These calculated values have been blurred a little, so none is exact.

Note on the in-film Se-on-Si substitution with 2 Ti and 2 Si neighbours at the a-Ti$_{0.50}$Si$_{0.50}$-on-Si contact (site 1, wide sample 9): energy change on segregation from the bulk with approximate r2SCAN (VASP, relaxed, k points: 3) is -2.33 eV.
Checked the approximate r2SCAN (VASP, relaxed, k points: 4) energy change on segregation from the bulk for S for Ge in the film (site 2, with 2 Ni and 3 Ge as neighbours) at a contact of amorphous Ni0.50Ge0.50 on Ge, sample 3 and got -2.08 eV.
For a system consisting of substitutional In on Si site 1 (3 Ge and 1 Si neighbors) in layer 3 of the a-Ti$_{0.50}$(Si,Ge)0.50/Si$_{0.5}$Ge$_{0.5}$ interface (sample 4), the approximate r2SCAN (VASP, relaxed, force limit: 0.01, spin orbit: False) energy change on segregation from the bulk is -0.45 eV.
For P_Si at the a-Co$_{0.50}$Si$_{0.50}$/Si contact (plane 5, site 1, 4 Si neighbours, sample 1), the energy change on segregation from the bulk at the approximate HSE06 (Ansatz, unrelaxed) level of theory is about -0.45 eV.
If approximate r2SCAN (VASP, relaxed, spin orbit: False) is used for In substituting for Si in atomic layer 2 of the interface between amorphous Ti$_{0.50}$Si$_{0.50}$ and Si (site 4, coordinated by 2 Ti and 4 Si, sample 3), the resulting energy change on segregation from the bulk is about -1.3 eV.
Approximate r2SCAN (VASP, unrelaxed, k points: 4) energy change on segregation from the bulk for S substituting for Si in atomic layer 1 of the interface between amorphous Ti$_{0.50}$Si$_{0.50}$ and Si (site 2, coordinated by 2 Ti and 3 Si, sample 13): -1.07 eV.
The approximate r2SCAN (VASP, unrelaxed, k points: 3) energy change on segregation from the bulk for the P-on-Si defect in atomic layer 4 (site 7, next to 4 Si atoms) of the Si/amorphous Ti$_{0.50}$Si$_{0.50}$ junction, wide sample 5 is 0.0 eV.
Next is In for Si in plane 3 (site 1, with 4 Si as neighbours) at a contact of amorphous Ti0.33Si0.67 on Si, sample 3, where approximate r2SCAN (VASP, relaxed) puts the energy change on segregation from the bulk at 0.02 eV.
System: substitutional P on Si site 13 (6 Ti and 1 Si neighbors) in the film of the amorphous Ti$_{0.50}$Si$_{0.50}$/Si contact (sample 8); functional: approximate r2SCAN (Ansatz, unrelaxed, k points: 2); energy change on segregation from the bulk: about -1.09 eV.
Here the energy change on segregation from the bulk for substitutional As on Si site 8 (7 Ti and 1 Si neighbors) in the film of the amorphous Ti$_{0.50}$Si$_{0.50}$/Si contact (sample 1) is given by approximate HSE06 + SOC as -1.2 eV.
With approximate r2SCAN (VASP, relaxed), the energy change on segregation from the bulk for P_Si at the a-Pt$_{0.50}$Si$_{0.50}$/Si contact (plane 4, site 1, 4 Si neighbours, sample 3) is about -0.6 eV.
Turning to B_Si at the a-Ti$_{0.50}$Si$_{0.50}$/Si contact (plane 2, site 1, 4 Si neighbours, sample 14), the approximate HSE06 + SOC energy change on segregation from the bulk amounts to -1.1 eV.
If approximate r2SCAN (VASP, unrelaxed, k points: 4) is used for the As-on-Si substitution with 3 Ti, 2 Ge and 1 Si neighbours at the a-Ti$_{0.62}$(Si,Ge)0.38-on-Si$_{0.5}$Ge$_{0.5}$ contact (layer 1, site 1, sample 3), the resulting energy change on segregation from the bulk is about -1.4 eV.
Our approximate r2SCAN (VASP, unrelaxed) estimate of the energy change on segregation from the bulk for the B-on-Si defect in atomic layer 4 (site 1, next to 4 Si atoms) of the Si/amorphous Ti$_{0.50}$Si$_{0.50}$ junction, wide sample 1 is about -0.8 eV.
For the P-on-Ge defect in atomic layer 4 (site 3, next to 1 Ge and 3 Si atoms) of the Si$_{0.5}$Ge$_{0.5}$/amorphous Ti$_{0.50}$(Si,Ge)0.50 junction, sample 2, the approximate HSE06 (Ansatz, unrelaxed) energy change on segregation from the bulk is -0.22 eV.
